Estimates for ideal, clean interfaces

crystal, theory, remark, work of separation [J/m²]
Fm-3m La(111) on Fd-3m PrMg2(111), estimated r²SCAN+rVV10, -, 1.78
P63/mmc RhTe(10-10) on R-3m Sb(01-15), estimated r²SCAN+rVV10, -, 0.7
P6/mmm La₁₀Si₈O₃(10-10)/Fm-3m thorium(100) interface, estimated r²SCAN+rVV10, -, 1.94
P63/mmc NiSb(0001) on Pm-3m HoRh(100), estimated r²SCAN+rVV10, -, 3.84
R-3m bismuth telluride (0001)/I4₁/a calcium tungstate (001) interface, estimated r²SCAN+rVV10, -, 0.25
cerium(111)/scheelite-type barium tungstate (101), estimated r²SCAN+rVV10, this method failed a lab check: a work of adhesion's change between two substrates, 0.84
Fm-3m platinum(111)/P6₃/mmc strontium(10-10) interface, estimated r²SCAN+rVV10, -, 3.27
Fm-3m SrCl2(111) on R-3m Ba3P2O8(0001), estimated r²SCAN+rVV10, -, 0.23
P6₃/mmc Mo₂GaC(0001)/P4/mbm yttrium tetraboride (100) interface, estimated r²SCAN+rVV10, -, 3.28
zirconium(0001)/ilmenite-type zinc metatitanate (0001), estimated r²SCAN+rVV10, this method failed a lab check: a work of adhesion's change between two substrates, 2.45
Pnnm NiSb2(010) on P21/c Sr2B2O5(100), estimated r²SCAN+rVV10, this method failed a lab check: work of separation, 0.51
P6₄22 tantalum disilicide (0001)/I4/m Ti₅Se₄(110) interface, estimated r²SCAN+rVV10, -, 1.81
Fm-3m aluminum(100)/F-43m beryllium selenide (100) interface, estimated r²SCAN+rVV10, this method failed a lab check: work of separation, 0.74
I4/mcm CoSn2(110) on Fd-3m C(111), estimated r²SCAN+rVV10, this method failed a lab check: work of separation, 3.12
P-3m1 tantalum hemicarbide (10-10)/Pnma antimony trisulfide (101) interface, estimated r²SCAN+rVV10, this method failed a lab check: work of separation, 3.75
P63/mmc NiAs(10-10) on I4/mmm WSi2(001), estimated r²SCAN+rVV10, -, 1.89
P6/mmm tantalum diboride (10-12)/Fm-3m PtIn₂(110) interface, estimated r²SCAN+rVV10, -, 2.64
Fm-3m YSe(100) on Fm-3m LiH(100), estimated r²SCAN+rVV10, this method failed a lab check: work of separation, 0.35
R-3m Bi(0001) on P21/m PbTi3O7(001), estimated r²SCAN+rVV10, this method failed a lab check: work of separation, 0.43
I4/mcm pentamolybdenum trisilicide (100)/Fm-3m indium monotelluride (100) interface, estimated r²SCAN+rVV10, -, 2.09
P4₂/mnm tantalum dioxide (100)/P4₂/mnm tin dioxide (110) interface, estimated r²SCAN+rVV10, this method failed a lab check: work of separation, 1.95
Fd-3m YPt₂(111)/P6₃/mmc CaIn₂P₂(0001) interface, estimated r²SCAN+rVV10, this method failed a lab check: work of separation, 2.47
Pm-3m Ti3InN(100) on Fm-3m InTe(110), estimated r²SCAN+rVV10, -, 1.94
calcium(111)/silica(101) (α-cristobalite type), estimated r²SCAN+rVV10, this method failed a lab check: a work of adhesion's change between two substrates, 0.76